CrGeHf (P-62m, No. 189) by ML-r2SCAN meta-GGA → predicted energy gap 0.0 eV
Hf16C15 (R-3m), (10-11) surface by ML-r2SCAN meta-GGA → electron work function 3.8 eV